# Output of a DFT surrogate for known or invented materials (not calculations)

We ran ML-r²SCAN+U+rVV10 on Mo2O5 (space group #59) and found that its estimated bandgap energy is 1.19 eV.
We ran ML-r2SCAN on Zr3EuRa2TeO7 (space group #166) and found that its free-carrier plasma frequency is 0.84 eV.
When W2Ni5Pt5 (space group C2/m) is calculated with ML-r2SCAN, the estimated bandgap energy is 0.00 eV.
We ran ML-r2SCAN on ScCu2Zn4 (space group I4/mmm) and found that its free-carrier plasma frequency is 5.09 eV.
We ran an ML model of a dielectric-dependent hybrid+SOC on Sr0.5Pb0.5TiO3/NaNbO3 on KTaO3(001) (remark: this method failed a lab check) and found that its VBO (Sr0.5Pb0.5TiO3 − NaNbO3) is 0.88 eV.
When the Te–Cd antisite pair in CdTeS2 (space group #148) (charge: 0) is calculated with ML-r2SCAN, the total energy change on exchanging the positions of two nearby atoms is 1.19 eV.
When TlHg2F8 (space group P-1) is calculated with ML-r2SCAN, the estimated bandgap energy is 0.00 eV.
When a (0001) slab of W3Te2Br6 (space group #156) is calculated with ML-r²SCAN+D4, the surface energy per unit area is 0.10 J m⁻².